Surrogate-model predictions

{"formula": "rock salt TiC", "case": "Vac(Ti)-mediated Cr(Ti) diffusion", "xc": "ML-predicted r2SCAN", "migration barrier [eV]": 5.06}
{"formula": "3C-SiC", "case": "Ni diffusing interstitially, q=+2", "xc": "ML-r2SCAN", "migration barrier [eV]": 2.84}
{"formula": "anatase TiO2", "case": "Co diffusing interstitially, q=+2", "xc": "estimated r2SCAN", "migration barrier [eV]": 0.72}
{"formula": "orthorhombic YF3", "case": "Vac(F)-mediated O(F) diffusion, q=-2", "xc": "ML-estimated HSE06", "migration barrier [eV]": 1.62}